# Output of a DFT surrogate (not calculations)

crystal; symmetry; case; functional; remark; result
VRhMn2; No. 123; -; ML-DFT (r2SCAN); -; shear modulus μ 79 GPa
CdSrF4; No. 2; -; ML-DFT (r2SCAN); -; bulk modulus B0 77 GPa
a-NbHfZrOx (Nb:Hf:Zr = 47:46:7); -; -; ML-r²SCAN with HSE06's shift; "a learned potential made the glass; this method failed a lab check"; predicted Tauc bandgap Eg 4.3 eV
ordered In0.25Ga1.75O3; No. 2; Ca-for-In substitution (Ca_In), at the chemical potential limit most favorable to the defect; ML-r²SCAN with HSE06 band edges; further charges may be stable; defect formation enthalpy with the Fermi energy at midgap 1.9 eV
BiOBr monolayer on a PtTe electrode; -; -; ML-r²SCAN+rVV10 with HSE06 band edges; this method failed a lab check; n-type Schottky barrier height 0.0 eV
SnS2 monolayer on a Cd(10-10) electrode; -; -; ML-r²SCAN+rVV10 with HSE06 band edges; this method failed a lab check; n-type Schottky barrier height 0.1 eV
In0.1875Ga0.8125As0.4375Sb0.5625/ZnS0.3125Se0.125Te0.5625 heterojunction, pseudomorphic on GaSb(110); -; -; ML-HSE06 + SOC; this method failed a lab check; band offset VBM(In0.1875Ga0.8125As0.4375Sb0.5625) − VBM(ZnS0.3125Se0.125Te0.5625) 0.7 eV
GaLiBr; No. 164; -; ML-PBEsol + SOC; -; intrinsic resistivity at 300 K 66 micro-ohm cm
Hf3Te2(001) (I4/mmm) with an AuZn(100) (Pm-3m) overlayer; -; -; ML-r²SCAN+rVV10; this method failed a lab check; work of separation W_sep 0.8 J/m^2
RuCo3; No. 65; -; ML-DFT (r2SCAN); -; E_f 0.2 eV per atom
amorphous In69Ge20Al11 oxide; -; -; ML-r²SCAN+rVV10; a learned potential made the glass; ρ 6.1 g/cc
SbP2O6F; C2/c; F migration by the interstitial mechanism, charge: 2, path: the easiest; ML-r²SCAN on a learned potential's paths; -; migration energy ΔEm 0.5 eV
Ti4CuHo2O12; No. 2; -; ML-DFT (r2SCAN); -; bulk modulus B0 152 GPa
Pb2CuF6; Cmce; -; ML-DFT (r2SCAN); -; electron effective mass 15 m_e
Nb5Si3/InP(001) interface; -; -; ML-DFT (r2SCAN); -; interfacial energy γ 0.6 J/m^2
NbYO4; No. 15; vanadium-for-Nb substitution; ML-hybrid DFT (HSE06); further charges may be stable; (+1/0) donor level above the valence band 0.8 eV
NiScP; No. 62; -; ML-DFT (r2SCAN); without LO-TO splitting; highest Γ-point phonon frequency 377 cm⁻¹
NiYb2B4O10; No. 14; -; ML-r²SCAN+U and HSE06; -; ε∞ 3.5
CuZn(110) on top of ζ-Fe2N-type W2C(101); -; -; ML-r²SCAN+rVV10; this method failed a lab check; work of separation W_sep 3.2 J/m^2
a-Mg-Hf-Zr-O-N (cation ratio Mg:Hf:Zr = 53:38:9, N/(N+O) = 0.07); -; -; ML-r²SCAN with HSE06's shift; "a learned potential made the glass; this method failed a lab check"; predicted Tauc bandgap Eg 4.7 eV
AlSmCaO4 (100); No. 107; -; ML-r²SCAN+rVV10; -; γ_surf 1.8 J/m^2
FeCa2O3Br (101); No. 129; from the bulk band edges; ML-r²SCAN+U; -; E_vac − E_VBM 5.5 eV
CaRhAl; P-62m; (21-30) surface; ML-DFT (r2SCAN); -; γ_surf 1.1 J/m^2
PdCu3/4H-SiC(000-1) interface; -; -; ML-DFT (r2SCAN); -; interfacial energy γ 1.3 J/m^2